Surrogate-model predictions

| Formula | Functional | Remark | Result |
|---|---|---|---|
| LaAlO$_3$(01$\bar{1}$2) (R$\bar{3}$c) on a SrTiO$_3$(100) (Pm$\bar{3}$m) substrate | surrogate r²SCAN+rVV10 | - | ideal work of separation (W$_{sep}$) 2.12 J m-2 |
| Zr(0001) on B-ended ZrB2(0001) (aluminium diboride structure) | surrogate r²SCAN+rVV10 | this method has passed no lab check, and failed one on pairs that react | separation work 7.97 J m-2 |
| MgPd(100) (Pm$\bar{3}$m) on a CuAl(001) (C2/m) substrate | surrogate r²SCAN+rVV10 | - | ideal work of separation (W$_{sep}$) 3.31 J m-2 |
| Nb$_2$Se(100) (C2/m) on a PrCd(110) (Pm$\bar{3}$m) substrate | surrogate r²SCAN+rVV10 | - | ideal work of separation (W$_{sep}$) 1.8 J m-2 |
| TaS$_2$(0001) (P6$_3$/mmc) on a NiSi(001) (Pnma) substrate | surrogate r²SCAN+rVV10 | - | ideal work of separation (W$_{sep}$) 1.34 J m-2 |
| TiRu(110) (Pm$\bar{3}$m) on a NdS(100) (Fm$\bar{3}$m) substrate | surrogate r²SCAN+rVV10 | - | ideal work of separation (W$_{sep}$) 2.15 J m-2 |
| ScPt$_3$(111) (Pm$\bar{3}$m) on a TaN(11$\bar{2}$0) (P$\bar{6}$2m) substrate | surrogate r²SCAN+rVV10 | - | ideal work of separation (W$_{sep}$) 2.32 J m-2 |
| SiO$_2$(110) (I$\bar{4}$2d) on a Sb$_2$Te$_2$Se(0001) (R$\bar{3}$m) substrate | surrogate r²SCAN+rVV10 | - | ideal work of separation (W$_{sep}$) 0.51 J m-2 |
| Ibam SiSe2(100) on I4122 CdAs2(110) | surrogate r²SCAN+rVV10 | - | ideal work of separation (W$_{sep}$) 0.32 J m-2 |
| C49-type TiSi$_2$(111) with a CuAu(101) overlayer | surrogate r²SCAN+rVV10 | this method has passed no lab check, and failed one on pairs that react | separation work 2.38 J m-2 |
| TiSi$_2$(010) (Cmcm) on a ZrB$_{12}$(100) (Fm$\bar{3}$m) substrate | surrogate r²SCAN+rVV10 | - | ideal work of separation (W$_{sep}$) 3.86 J m-2 |
| Fd-3m LaMg2(111) on Pmmn Ag3Sn(100) | surrogate r²SCAN+rVV10 | - | ideal work of separation (W$_{sep}$) 1.97 J m-2 |